monolayer WSe2 on RhTe2 / ML-r2SCAN+rVV10 / unrelaxed work of separation W_sep 0.32 J m⁻²
monolayer SnSe2 on TiC(100) / ML-r2SCAN+rVV10 / unrelaxed work of separation W_sep 0.62 J m⁻²
monolayer phosphorene on a PdTe₂ electrode / ML-r2SCAN+rVV10 / unrelaxed work of separation W_sep 0.33 J m⁻²
monolayer PtSe₂ on a NbS₂ electrode / ML-r2SCAN+rVV10 / unrelaxed work of separation W_sep 0.32 J m⁻²
monolayer MoS₂ on a WSi₂ (110) electrode / ML-r2SCAN+rVV10 / unrelaxed work of separation W_sep 0.95 J m⁻²
monolayer h-BN on Ir(110) / ML-r2SCAN+rVV10 / unrelaxed work of separation W_sep 1.02 J m⁻²
monolayer Bi₂Te₃ on a Cd (0001) electrode / ML-r2SCAN+rVV10 / unrelaxed work of separation W_sep 0.47 J m⁻²
monolayer ZrSe₂ on a NbC (100) electrode / ML-r2SCAN+rVV10 / unrelaxed work of separation W_sep 0.95 J m⁻²
monolayer MoTe₂ on a PdBi₂ electrode / ML-r2SCAN+rVV10 / unrelaxed work of separation W_sep 0.35 J m⁻²
monolayer PtSe₂ on a Tl (0001) electrode / ML-r2SCAN+rVV10 / unrelaxed work of separation W_sep 0.59 J m⁻²
monolayer SnO on Pt(110) / ML-r2SCAN+rVV10 / unrelaxed work of separation W_sep 2.98 J m⁻²
monolayer ZrS₂ on a PtTe electrode / ML-r2SCAN+rVV10 / unrelaxed work of separation W_sep 0.29 J m⁻²
monolayer InSe on Ir(100) / ML-r2SCAN+rVV10 / unrelaxed work of separation W_sep 2.04 J m⁻²
monolayer WSSe (S side down) on Ir(110) / ML-r2SCAN+rVV10 / unrelaxed work of separation W_sep 1.72 J m⁻²
monolayer SnO on a Sn (101) electrode / ML-r2SCAN+rVV10 / unrelaxed work of separation W_sep 0.34 J m⁻²
monolayer BiOCl on a WSi₂ (110) electrode / ML-r2SCAN+rVV10 / unrelaxed work of separation W_sep 0.50 J m⁻²
monolayer α-In₂Se₃ (octahedral In down) on a VN (100) electrode / ML-r2SCAN+rVV10 / unrelaxed work of separation W_sep 0.75 J m⁻²
monolayer MoSe₂ on a TaN (110) electrode / ML-r2SCAN+rVV10 / unrelaxed work of separation W_sep 1.43 J m⁻²
monolayer GeSe on a Bi (0001) electrode / ML-r2SCAN+rVV10 / unrelaxed work of separation W_sep 0.40 J m⁻²
monolayer ZrSe₂ on a Tl (101̄0) electrode / ML-r2SCAN+rVV10 / unrelaxed work of separation W_sep 0.54 J m⁻²
monolayer Sb₂Te₃ on a Zn (101̄0) electrode / ML-r2SCAN+rVV10 / unrelaxed work of separation W_sep 0.45 J m⁻²
monolayer MoSi₂N₄ on a Pt₃Sn (111) electrode / ML-r2SCAN+rVV10 / unrelaxed work of separation W_sep 0.47 J m⁻²
monolayer MoSSe (Se side down) on a Fe (100) electrode / ML-r2SCAN+rVV10 / unrelaxed work of separation W_sep 1.15 J m⁻²
monolayer MoSe₂ on a VS₂ electrode / ML-r2SCAN+rVV10 / unrelaxed work of separation W_sep 0.35 J m⁻²
monolayer α-In₂Se₃ (tetrahedral In down) on a NbS₂ electrode / ML-r2SCAN+rVV10 / unrelaxed work of separation W_sep 0.26 J m⁻²
monolayer MoSSe (Se side down) on a Pb (100) electrode / ML-r2SCAN+rVV10 / unrelaxed work of separation W_sep 0.38 J m⁻²
monolayer GaTe on a TaN (100) electrode / ML-r2SCAN+rVV10 / unrelaxed work of separation W_sep 1.34 J m⁻²
monolayer PbI₂ on a VSe₂ electrode / ML-r2SCAN+rVV10 / unrelaxed work of separation W_sep 0.20 J m⁻²
monolayer PtSe₂ on a Ru (112̄0) electrode / ML-r2SCAN+rVV10 / unrelaxed work of separation W_sep 3.88 J m⁻²
monolayer HfS₂ on a Cu₃Au (111) electrode / ML-r2SCAN+rVV10 / unrelaxed work of separation W_sep 0.80 J m⁻²
monolayer Bi2Se3 on TiS2 / ML-r2SCAN+rVV10 / unrelaxed work of separation W_sep 0.25 J m⁻²
monolayer ZrS₃ on a TaSe₂ electrode / ML-r2SCAN+rVV10 / unrelaxed work of separation W_sep 0.28 J m⁻²